Surrogate-model predictions

* monoclinic HfO2 [P21/c], In on Hf's site next to interstitial Cr: ML-HSE06 hybrid DFT (remark: shallow levels aren't counted) E_CBM - E(2+/3+) 4.33 eV